Output of a DFT surrogate for materials that may not exist (not first-principles results)

We ran ML-r²SCAN on Cr3Pt2N2 (R-3m) and found that its rigidity modulus is 103 GPa. We ran ML-r²SCAN on Sr2Zn3Sn (P4mm) and found that its rigidity modulus is 24.4 GPa. When SiTeS (P3_221) is calculated with ML-r2SCAN+D4, the rigidity modulus is 10.0 GPa. We ran ML-r²SCAN on Zr4Pd3Sn (Pmm2) and found that its rigidity modulus is 35.4 GPa. When MgNi5As4 (Amm2) is calculated with ML-r2SCAN+rVV10, the rigidity modulus is 41.2 GPa. When FrV3CrP2O13 (C2/m) is calculated with ML-r²SCAN, the rigidity modulus is 41.0 GPa. We ran ML-r2SCAN+U on Ba(MnO)2(AsO4)2·4H2O (P-1) and found that its rigidity modulus is 27.0 GPa. We ran ML-r2SCAN+rVV10 on C9H13NO3 (P2_1) and found that its rigidity modulus is 6.3 GPa. We ran ML-r²SCAN on NbW2C3 (P-62m) and found that its rigidity modulus is 230 GPa. When Nb2Mn2Ir2ZnAl (P-4m2) is calculated with ML-r²SCAN, the rigidity modulus is 65 GPa. We ran ML-r²SCAN on RhIrWO6 (P321) and found that its rigidity modulus is 102 GPa. When Ni2SbAs3 (P21) is calculated with ML-r2SCAN+rVV10, the rigidity modulus is 69 GPa. When K2GaGeAs3 (Amm2) is calculated with ML-r2SCAN+rVV10, the rigidity modulus is 16.5 GPa. When Ce8Mg12Zn5Sn15 (P-3m1) is calculated with ML-r²SCAN, the rigidity modulus is 35.5 GPa. We ran ML-r²SCAN on Y6Cu8ReAs8O6 (I4/mmm) and found that its rigidity modulus is 45.7 GPa. We ran ML-r²SCAN on La4Sb2PN2 (C2/m) and found that its rigidity modulus is 18.7 GPa. When ZnSn3PdO (P4/mmm) is calculated with ML-r²SCAN, the rigidity modulus is 19.6 GPa. When La4Rh3 (R3) is calculated with ML-r2SCAN+rVV10, the rigidity modulus is 15.9 GPa. We ran ML-r²SCAN on CaZn2Te2 (P2/m) and found that its rigidity modulus is 20.8 GPa. When TaDy2Al2 (P4/mbm) is calculated with ML-GGA-PBEsol, the rigidity modulus is 46.8 GPa. When Bi2Fe2O5 (I4/mmm) is calculated with ML-r2SCAN+U, the rigidity modulus is 36.0 GPa. We ran ML-r2SCAN+rVV10 on C12H20BPSi (C2/m) and found that its rigidity modulus is 4.54 GPa. We ran ML-r²SCAN on Pd4Ni3 (Immm) and found that its rigidity modulus is 66 GPa. We ran ML-r²SCAN on LiCeBr5 (C2/c) and found that its rigidity modulus is 5.5 GPa.